These calculated values have been blurred a little, so none is exact.

For a system consisting of Hf substituting for Si complexed with an O vacancy in α-quartz silicon(IV) oxide, the approximate HSE binding energy Eb for neutral pair from neutral constituents (positive means attraction) is about 0.1 eV.
The value we adopt for the approximate HSE binding energy Eb for neutral pair from neutral constituents (positive means attraction) of substitutional Se complexed with substitutional Te in diamond cubic elemental silicon is about 1.5 eV.
The binding energy Eb for neutral pair from neutral constituents (positive means attraction) for substitutional S complexed with substitutional Zn in diamond cubic elemental silicon, according to approximate HSE, is 3.60 eV.
The approximate HSE functional places the binding energy Eb for neutral pair from neutral constituents (positive means attraction) for Ga substituting for Si complexed with Sn substituting for Si in low quartz (silicon(IV) oxide) at about -0.22 eV.
The approximate HSE prediction for the binding energy Eb for neutral pair from neutral constituents (positive means attraction) of Sc substituting for Hf complexed with Sr substituting for Hf in hafnium zirconate (HfZrO₄) (Pc, no. 7, chemically ordered alloy) is about 0.54 eV.
For Ge substituting for Al complexed with Ti substituting for Al in α-aluminum(III) oxide (R-3c, no. 167), approximate HSE gives the binding energy Eb for neutral pair from neutral constituents (positive means attraction) as about -0.03 eV.
Estimated binding energy Eb for neutral pair from neutral constituents (positive means attraction) for S on As's site next to a vacancy of In in CuAu-I ordered InGaAs2 (P-4m2, an ordered alloy) (remark: v_In can rearrange into a lower defect) (approximate HSE): 1.39 eV.
